crystalline Ba3TlC4/amorphous ZrO2 stack, interfacial oxygen 4.5 nm⁻²; ML-r2SCAN (remark: a learned potential made the glass); unrelaxed W_sep: 2.86 J/m²
Sc3Rh/amorphous HfO2 stack; ML-r2SCAN (remark: a learned potential made the glass); unrelaxed W_sep: 3.73 J/m²
La3Ta/amorphous Al2O3 stack, interfacial oxygen 7 nm⁻²; ML-r2SCAN (remark: a learned potential made the glass); unrelaxed W_sep: 2.69 J/m²
Nb3Lu/amorphous ZrO2 stack, interfacial oxygen 7 nm⁻²; ML-r2SCAN (remark: a learned potential made the glass); unrelaxed W_sep: 3.72 J/m²
crystalline WZr/amorphous Al2O3 stack; ML-r2SCAN (remark: a learned potential made the glass); unrelaxed W_sep: 3.75 J/m²
Pb3Zn/amorphous HfSiO4 stack; ML-r2SCAN (remark: a learned potential made the glass); unrelaxed W_sep: 0.18 J/m²
largely disordered IrSr on amorphous ZrO2 with 7 O/nm² between them; ML-r2SCAN (remark: a learned potential made the glass); unrelaxed W_sep: 3.13 J/m²
crystalline TaIr/amorphous HfO2 stack; ML-r2SCAN (remark: a learned potential made the glass); unrelaxed W_sep: 3.76 J/m²